Learned estimates of DFT results for possibly hypothetical materials (not calculations):

| Crystal | Space group | System | Theory | Remark | Result |
|---|---|---|---|---|---|
| W2MoTe4Se2 | P21/m | - | ML-r2SCAN+rVV10 | - | predicted band gap 0.2 eV |
| SrSn0.5Ti0.5O3–AgTaO3 heterointerface (substrate: LaAl0.5Ga0.5O3(001)) | - | - | an ML model of a dielectric-dependent hybrid + SOC | this method failed a lab check | hole barrier from the first layer into the second -1.1 eV |
| TaNb5WBi | Pmm2, no. 25 | - | ML-r2SCAN meta-GGA | - | plasma frequency 3.2 eV |
| a-Zr-B-Fe-P (29 at.% B, 19 at.% Fe and 19 at.% P, balance Zr) | - | - | ML-r2SCAN meta-GGA | a learned potential made the glass | formation energy -0.6 eV/atom |
| KRbY2Hf2S8 | P21, no. 4 | - | ML-HSE06 hybrid DFT | - | predicted band gap 2.6 eV |
| Cmce CoGe2(110) on P42/nmc Zn3P2(100), fit 2 | - | - | ML-r2SCAN+rVV10 with HSE06 band edges | this method failed a lab check | electron barrier 0.9 eV |
| Mn2VSn2Te8Rh4 | P-1, no. 2 | indium on the tin site | ML-r2SCAN with HSE06 band edges | further charges may be stable | transition level above valence band (+1/0) 0.2 eV |
| MgGe64 | P-43m, no. 215 | - | ML-r2SCAN meta-GGA | - | mean linear thermal expansion at 300 K 7 ppm/K |
| La2CuB6 | Pbam, no. 55 | - | ML-r2SCAN meta-GGA | - | shear modulus 108 GPa |
| Rb2PbO2 | P-1, no. 2 | - | ML-r2SCAN+rVV10 | - | bulk modulus 24 GPa |
| film of Cu (100) on LiCl (100) | - | - | ML-r2SCAN+rVV10 | this method failed a lab check | work of separation 0.4 J/m² |
| SrNiF6 | R-3m, no. 166 | cobalt on the strontium site | ML-HSE06 hybrid DFT | further charges may be stable | transition level above valence band (+1/0) 0.9 eV |
| Ca9Ce3Mn16In16 | Immm, no. 71 | (101) slab | ML-RPBE | - | adsorption energy of N by RPBE -1.3 eV |
| LaTi3Ga2W9Au6 | R-3m | - | ML-r2SCAN meta-GGA | - | shear modulus 70 GPa |
| BaSr7Fe16Se24 | Pm, no. 6 | - | ML-r2SCAN+rVV10 and PBEsol+U | - | static dielectric constant 18 |
| SrSn2O3 | Pnma, no. 62 | (100) slab | ML-r2SCAN meta-GGA | - | ionization potential 5.0 eV |
| a-SiO2 covered by Ru3Fe | - | - | ML-r2SCAN meta-GGA | a learned potential made the glass | unrelaxed work of separation 0.9 J/m² |
| Ca6Y4Mg19 | F-43m, no. 216 | - | ML-r2SCAN meta-GGA | - | formation energy -0.1 eV/atom |
| a-Zr-Ge-Zn-O (cation ratio Zr:Ge:Zn = 87:8:5) | - | - | ML-r2SCAN with HSE06's shift | a learned potential made the glass; this method failed a lab check | predicted Tauc gap 5.1 eV |
| Ca7Ta2Al7Ge4BiO32 | P21, no. 4 | vacant tantalum site | ML-r2SCAN with HSE06 band edges | further charges may be stable | transition level above valence band (0/-1) 1.4 eV |
| La4Al6O15 | Cm | - | ML-r2SCAN meta-GGA | - | electronic permittivity 3.6 |
| KLiLuWO6 | R-3m, no. 166 | - | ML-r2SCAN meta-GGA | - | resistivity at 300 K 80 μΩ cm |
| AlSb (001) contacted by HfOs | - | - | ML-r2SCAN with HSE06 band edges | this method failed a lab check | electron barrier 1.0 eV |
| crystalline IrW on amorphous ZrO2 | - | - | ML-r2SCAN meta-GGA | a learned potential made the glass | unrelaxed work of separation 3.1 J/m² |
| Zn3BeS4 | I-42m, no. 121 | zinc on the sulfur site | ML-DD-RSH-CAM | further charges may be stable | transition level above valence band (+1/0) 2.8 eV |
| CoF3 | P42/mnm, no. 136 | - | ML-r2SCAN+U | - | formation energy -2.1 eV/atom |
| KInCo4O8 | P21, no. 4 | - | ML-GW (G0W0 from r2SCAN) | - | predicted band gap 2.0 eV |
| DyEr4SnPt | I-4, no. 82 | - | ML-r2SCAN meta-GGA | - | formation energy -0.7 eV/atom |
| Co3Cu5 | R-3m, no. 166 | - | ML-r2SCAN meta-GGA | - | plasma frequency 6.7 eV |
| Ba2VN3 | Cmce, no. 64 | iron on the vanadium site, under the most favorable growth conditions for the defect | ML-r2SCAN with HSE06 band edges | further charges may be stable | formation energy with Fermi level in mid gap 0.7 eV |
| amorphous Ga55Y23La22 oxynitride with 31% N | - | - | ML-r2SCAN meta-GGA | a learned potential made the glass | formation energy -2.3 eV/atom |
| Ag7As2Au5S8 | P321 | - | ML-r2SCAN meta-GGA | - | electronic permittivity by r2SCAN 10 |